Machine-learning estimates, not calculations

bixbyite Sc₂O₃, interstitial Pt (Ptᵢ) diffusion, neutral charge state by estimated r²SCAN -> migration barrier 1.48 eV
ZrO2 (P21/c), Ba migration by the interstitial mechanism, monoclinic, charge +2 by ML-r²SCAN -> migration barrier 2.09 eV
rutile SnO₂, interstitial Cu (Cuᵢ) diffusion, 3+ charge state by ML-estimated r²SCAN -> migration barrier 0.43 eV
zircon-type ZrSiO₄, interstitial Ge (Geᵢ) diffusion, neutral charge state by surrogate HSE -> migration barrier 0.41 eV
zinc blende CdTe, diffusion of the Sc(Cd)-V(Cd) complex, 1- charge state by ML-r²SCAN -> migration barrier 1.21 eV
zinc blende ZnS, diffusion of the Sn(Zn)-V(Zn) complex, 2- charge state by estimated r²SCAN -> migration barrier 1.59 eV
HfO2 (Pca21), In migration by the vacancy mechanism, polar orthorhombic, on Hf's site, paired with a vacancy of Hf, charge -5 by ML-predicted r²SCAN -> migration barrier 2.32 eV
bixbyite Y₂O₃, diffusion of the Cl(O)-V(O) complex, 3+ charge state by surrogate HSE -> migration barrier 1.52 eV
diamond-cubic Ge, interstitial Ta (Taᵢ) diffusion, 1+ charge state by ML-estimated r²SCAN -> migration barrier 1.54 eV
Co (P63/mmc), vanadium migration by the vacancy mechanism, hcp, on Co's site, paired with a vacancy of Co by ML-estimated r²SCAN -> migration barrier 0.81 eV
zinc blende ZnTe, interstitial Br (Brᵢ) diffusion, 1- charge state by ML-predicted r²SCAN -> migration barrier 0.94 eV
zinc blende BAs, interstitial Ta (Taᵢ) diffusion, 3+ charge state by estimated r²SCAN -> migration barrier 2.53 eV